Estimates from a network trained on simulations for possibly hypothetical materials (not calculations).

ML-r2SCAN meta-GGA run on SrNi2Ga2 (I4/mmm) finished: maximum integrated spin magnetization within an atomic sphere = 0.33 μ_B
ML-r2SCAN+U run on orthorhombic Sc2MoO6 (Pbcn) finished: maximum integrated spin magnetization within an atomic sphere = 0.78 μ_B
ML-r2SCAN+U run on monoclinic CuSbAsO6 (C2/c) finished: maximum integrated spin magnetization within an atomic sphere = 0.79 μ_B
ML-r2SCAN meta-GGA run on monoclinic Fe2Co3Ni6Pt (P2_1/m) finished: maximum integrated spin magnetization within an atomic sphere = 2.98 μ_B
ML-r2SCAN meta-GGA run on cubic ScWOs4 (F-43m) finished: maximum integrated spin magnetization within an atomic sphere = 0.47 μ_B
ML-r2SCAN meta-GGA run on Ni2O2F (C2/c) finished: maximum integrated spin magnetization within an atomic sphere = 1.50 μ_B
ML-r2SCAN meta-GGA run on rhombohedral Sc2MnAs3 (R-3m) finished: maximum integrated spin magnetization within an atomic sphere = 3.66 μ_B
ML-r2SCAN+U run on monoclinic Ni2TiTeO6 (P2_1/c) finished: maximum integrated spin magnetization within an atomic sphere = 1.68 μ_B